Machine-learning estimates (not first-principles results).

formula	symmetry	method	optical birefringence (λ → ∞)
ZnO2	R-3m	ML-r2SCAN+U+rVV10 shifted to the HSE06 gap	0.167
WCeO<sub>4</sub>I	C2/m	ML-r2SCAN shifted to the HSE06 gap	0.126